Mn2Gd5Sb(103) (I4/mcm) by ML-r2SCAN meta-GGA -> surface energy σ 1.0 J/m2
IrSbTe4(001) (P-1) by ML-r²SCAN+rVV10 -> surface energy σ 0.2 J/m2